Machine-learning estimates for real and hypothetical materials.

ML-r2SCAN run on tetragonal AgGaIn2Sn (space group P4/nmm, no. 129) finished: Drude plasma energy ħΩ_p = 7.11 eV